Learned estimates of DFT results for real and hypothetical materials (not first-principles results).

| formula | space group | system | functional | remark | trap level E<sub>t</sub> − E<sub>v</sub> (0/-1) [eV] |
|---|---|---|---|---|---|
| defect chalcopyrite ZnAl<sub>2</sub>Se<sub>4</sub> | - | aluminum antisite on the zinc site | ML-r²SCAN with HSE06 band edges | further charges may be stable | 3.10 |
| MgZn3S4 | I-42m | Gd on Zn's site | ML-r²SCAN with HSE06 band edges | further charges may be stable; 4f levels left out | 3.51 |
| monoclinic ordered In<sub>0.25</sub>Ga<sub>0.75</sub>N | Cm | nitrogen antisite on the gallium site | ML-r²SCAN with HSE06 band edges | further charges may be stable | 1.90 |
| monoclinic ordered MgSnAs<sub>1.5</sub>P<sub>0.5</sub> | C2 | antimony-for-tin substitution | ML-HSE06 | further charges may be stable | 1.58 |